# Approximate values from a learned model for real and hypothetical materials (not first-principles results)

crystal  theory  remark  static relative permittivity ε$_r$
amorphous Ta80Si14Y6 oxide  ML-DFT-r2SCAN  a learned potential made the glass  15.6
amorphous Ge14Te36S15Sb35  ML-DFT-r2SCAN  a learned potential made the glass  35.6
melt-quenched amorphous Si–Al–Zr–O (17.1 at.% Si, 9.1 at.% Al, 8.7 at.% Zr and 65.2 at.% O)  ML-DFT-r2SCAN  a learned potential made the glass  7.8
melt-quenched amorphous Hf–B–Sr–O (22.1 at.% Hf, 10.9 at.% B, 3.3 at.% Sr and 63.8 at.% O)  ML-DFT-r2SCAN  a learned potential made the glass  13.7